Surrogate-model predictions

## Y2C(0001) with an AlTi4N3(0001) overlayer
ML-predicted r2SCAN+rVV10 results
work of separation: 2.92 J/m²

## I4/mmm Na2HgO2(001) on Pbam Ca2SnO4(101)
ML-predicted r2SCAN+rVV10 results
work of separation: 0.69 J/m²

## Fm-3m LaBi(100) on Fm-3m BaSe(100)
ML-predicted r2SCAN+rVV10 results
remark: this method failed a lab check: work of separation
work of separation: 0.96 J/m²

## LaInO3(100) with a RbH(110) overlayer
ML-predicted r2SCAN+rVV10 results
work of separation: 0.93 J/m²

## monoclinic MoO2(100) with a TiO(001) overlayer
ML-predicted r2SCAN+rVV10 results
work of separation: 2.7 J/m²

## Ba2CaWO6(110) with a Pt(111) overlayer
ML-predicted r2SCAN+rVV10 results
remark: this method failed a lab check: work of separation
work of separation: 1.43 J/m²

## YNiBi(100) with a MgO(100) overlayer
ML-predicted r2SCAN+rVV10 results
work of separation: 0.78 J/m²

## BiO2(100) with a La2BiO2(101) overlayer
ML-predicted r2SCAN+rVV10 results
remark: this method failed a lab check: work of separation
work of separation: 2 J/m²

## RbBr(100) with a Ca3SnO(100) overlayer
ML-predicted r2SCAN+rVV10 results
work of separation: 0.38 J/m²

## RbLuO2(0001) with a Zr3Te(110) overlayer
ML-predicted r2SCAN+rVV10 results
remark: this method failed a lab check: work of separation
work of separation: 0.39 J/m²

## Sr(001)/BaO-terminated BaTiO3(001)
ML-predicted r2SCAN+rVV10 results
remark: this method failed a lab check: a work of adhesion's change between two substrates
work of separation: 0.42 J/m²

## Ti8C5(01-12) with a Mo(100) overlayer
ML-predicted r2SCAN+rVV10 results
work of separation: 5.58 J/m²

## SbI3(0001) with a MgAl2Se4(0001) overlayer
ML-predicted r2SCAN+rVV10 results
work of separation: 0.2 J/m²

## Ni(001)/α-cristobalite-structured SiO2(111)
ML-predicted r2SCAN+rVV10 results
remark: this method failed a lab check: a work of adhesion's change between two substrates
work of separation: 1.09 J/m²

## VB2(10-12) with a BaAg2(011) overlayer
ML-predicted r2SCAN+rVV10 results
work of separation: 2.01 J/m²

## Fm-3m PbSe(110) on R-3m RbNdSe2(10-14)
ML-predicted r2SCAN+rVV10 results
work of separation: 0.49 J/m²